1. orthorhombic O2RbV (Ima2): ML-r2SCAN+U shear modulus 24.3 GPa
2. ScCoTi2 (Cmcm), (010) surface: an ML model of the study of adsorption in HSE06+D4 (starting from r2SCAN's structures) hydrogen adsorption energy E_ads at the HSE06-D4 level -1.14 eV
3. hexagonal Sn2Zr(11-21) (P6_222): ML-r2SCAN meta-GGA r²SCAN adsorption energy of O -1.96 eV
4. monoclinic C15H21BrN (P2_1): ML-r2SCAN+rVV10 formation energy from the elements -0.10 eV atom⁻¹
5. cubic NiZn(110) (Pm-3m): ML-r2SCAN meta-GGA surface energy 1.68 J/m^2
6. triclinic Al2Ca3Cu2Ni17 (P1): ML-r2SCAN meta-GGA ω_p 2.82 eV
7. amorphous Ca79Ge14N7: ML-r2SCAN meta-GGA (remark: a learned potential made the glass; the modulus is about 15% above a fully relaxed glass's) E 24.5 GPa
8. interface between ZrIr2 and c-BN (001): ML-r2SCAN with HSE06 band edges (remark: this method failed a lab check) Schottky barrier height for electrons 3.70 eV
9. In0.625Ga0.375P/Zn0.6875Cd0.3125S0.625Se0.375 on GaAs(001): ML-HSE06 + SOC (remark: this method failed a lab check) barrier height for holes going from In0.625Ga0.375P to Zn0.6875Cd0.3125S0.625Se0.375 0.73 eV
10. monoclinic Ag2AuFrS2 (C2/m), Vac_Ag: ML-r2SCAN+rVV10 with HSE06 band edges (remark: further charges may be stable) (0/1-) acceptor level above the valence band 0.32 eV
11. hexagonal CeGe4Ni3Zn (P6mm), vacancy-mediated germanium self-diffusion, path: the easiest: ML-r2SCAN on a learned potential's paths migration energy 0.74 eV
12. P-4m2 CdZnTe2(100) [zincblende (110)] on Pnma SrH2(001): ML-r2SCAN+rVV10 with HSE06 band edges barrier height for holes going from CdZnTe2 to SrH2 1.53 eV